Properties predicted by machine learning for real and hypothetical materials (not first-principles results)

Ta(100)/ML ZrS3 junction
functional: ML-r²SCAN+rVV10
unrelaxed work of separation: 6.5 J/m²

Ni3VO4(AsO4) (C2/m)
functional: ML-r²SCAN+U
mean electron effective mass: 9 electron masses